crystal; space group; method; estimated energy gap [eV]
Mg(OH)F; I4/mmm; ML-r2SCAN+rVV10; 5.39